Estimates, from a fitted model

Columns: ML-estimated second-order elastic constant C12 [GPa]; ML-estimated polycrystalline Young's modulus [gigapascals]; ML-estimated Debye temperature [K]; ML-estimated bulk modulus [gigapascals]; ML-estimated thermal conductivity κ [W/(cm K)]
Ga3 Se5 is 21.8, 58, 240, 45.3, 0.021
PbMg0.28Nb0.72O3 is 73, 130, 340, 100, 0.013
Al3 Ca1 is 29.8, 90, 460, 59, 0.50
Li1 Nd2 Si3 is 43.2, 130, 400, 77, 0.079
Ga4.42Te2.58Mo3 (#229) is 54, 110, 260, 75, 0.025
Cd1 Ge7 Mn4 O19 is 109, 140, 470, 139, 0.035
Ba3 F8 O2 Sc2 is 51, 90, 340, 70, 0.023
NbVI is 42.9, 68, 210, 53, 0.040
TiNi6B5C is 181, 280, 570, 235, 0.17
Cu0.5Ru0.5 is 172, 230, 390, 210, 0.48
Cu1.74Ag0.06Se is 63, 50, 210, 78, 0.010
Cl8 Fe1 Hf1 K2 is 14.1, 24, 190, 19.6, 0.0077
Al3Tl2As3O15 is 56, 90, 360, 69, 0.036
La1.14Nd0.06Sr2.7IrO7.35 is 104, 130, 360, 119, 0.017
Tm0.96Er0.04 (#194) is 32.0, 72, 190, 46.0, 0.10
Cs1 F4 Na1 S1 is 10.4, 25, 220, 19.8, 0.0068